Estimates for ideal, clean interfaces

When C2/m Pt3Si(11-1) on Pm-3m ThRh3(100) is calculated with surrogate r²SCAN+rVV10, the work of separation is 4 J m⁻².
We ran surrogate r²SCAN+rVV10 on La(111) deposited on TaB(101) (remark: this method has passed no lab check, and failed one on pairs that react) and found that its work of separation is 3 J m⁻².
When a film of Chevrel-phase Mo3Te4(10-11) on WC-type MoP(10-10) is calculated with surrogate r²SCAN+rVV10, the work of separation is 0.8 J m⁻².
We ran surrogate r²SCAN+rVV10 on P6/mmm CoSn(10-10) on P63/m Nb3S4(11-20) and found that its work of separation is 1.5 J m⁻².
We ran surrogate r²SCAN+rVV10 on a film of tetragonal SrGa4(101) on TaN(11-20) (P-62m) and found that its work of separation is 1.5 J m⁻².
When a film of hexagonal MgTe(10-10) on cubic BaF2(111) is calculated with surrogate r²SCAN+rVV10, the work of separation is 0.8 J m⁻².
When a film of Heusler Co2FeGa(100) on tetragonal GeO2(100) is calculated with surrogate r²SCAN+rVV10 (remark: this method failed a lab check: work of separation), the work of separation is 1.5 J m⁻².
When a film of monoclinic Li3TaO4(001) on cubic ZnGa2O4(100) is calculated with surrogate r²SCAN+rVV10, the work of separation is 1.6 J m⁻².
We ran surrogate r²SCAN+rVV10 on I4/mmm SrGa4(103) on R-3m CdCN2(01-12) (remark: this method failed a lab check: work of separation) and found that its work of separation is 0.7 J m⁻².
When a film of hexagonal LiPd(0001) on hexagonal BaAgSb(11-20) is calculated with surrogate r²SCAN+rVV10 (remark: this method failed a lab check: work of separation), the work of separation is 1.7 J m⁻².
When a film of cubic LaMg2(111) on rhombohedral HgIn(10-14) is calculated with surrogate r²SCAN+rVV10, the work of separation is 2.2 J m⁻².
We ran surrogate r²SCAN+rVV10 on a film of orthorhombic CoB(001) on fergusonite GdNbO4(110) (remark: this method failed a lab check: work of separation) and found that its work of separation is 1.3 J m⁻².
When P4/mmm CuAu(110) on Pm-3m PaIr3(100) is calculated with surrogate r²SCAN+rVV10, the work of separation is 3.4 J m⁻².
When a film of cubic SrMg(100) on orthorhombic PbZrO3(001) is calculated with surrogate r²SCAN+rVV10 (remark: this method failed a lab check: work of separation), the work of separation is 2.1 J m⁻².
When a film of CsCl-type LiTl(111) on cubic FeNi3(111) is calculated with surrogate r²SCAN+rVV10, the work of separation is 2.2 J m⁻².
We ran surrogate r²SCAN+rVV10 on Pm-3n Mo3Si(100) on P21/m Nb2Se3(10-1) and found that its work of separation is 1.9 J m⁻².
We ran surrogate r²SCAN+rVV10 on a film of MoSi2-type TaNi2(110) on α-Mg3Sb2(0001) (remark: this method failed a lab check: work of separation) and found that its work of separation is 2.1 J m⁻².
When a film of 4H SiC(0001)A on cubic Cs2GeF6(111) is calculated with surrogate r²SCAN+rVV10, the work of separation is 0.7 J m⁻².
When a film of cubic AuZn(100) on cubic KTaO3(100) is calculated with surrogate r²SCAN+rVV10 (remark: this method failed a lab check: work of separation), the work of separation is 0.5 J m⁻².
We ran surrogate r²SCAN+rVV10 on Rh(111) on ZnO(11−20) (wurtzite structure) (remark: this method failed a lab check: a work of adhesion's change between two substrates) and found that its work of separation is 1.7 J m⁻².
We ran surrogate r²SCAN+rVV10 on a film of cubic YP(100) on Heusler Co2MnGe(100) and found that its work of separation is 3.2 J m⁻².
We ran surrogate r²SCAN+rVV10 on a film of MAX-phase V2GaC(0001) on trigonal Sb2Te(0001) and found that its work of separation is 2.2 J m⁻².
We ran surrogate r²SCAN+rVV10 on a film of trigonal Ti6O(0001) on cubic ScS(100) and found that its work of separation is 2.3 J m⁻².
When a film of tetragonal CoGa3(001) on L12 ScRh3(100) is calculated with surrogate r²SCAN+rVV10, the work of separation is 4.9 J m⁻².